Estimated by a model fitted to DFT

ML-hybrid DFT (HSE06) run on monoclinic HfO2 in P21/c, As on Hf's site next to Ti on Hf's site finished: E_b for (As_Hf–Ti_Hf) (q = -1) from As_Hf (q = -1) + Ti_Hf (q = 0) (energy cost of separating the pair) = 0.2 eV
ML-hybrid DFT (HSE06) run on wurtzite GaN, O interstitial complexed with a Sc substitutional on Ga finished: E_b for neutral pair from neutral constituents (energy cost of separating the pair) = 0.56 eV